formula; space group; method; incompressibility [GPa]
Pa5S8; C2/m, No. 12; ML-r²SCAN; 71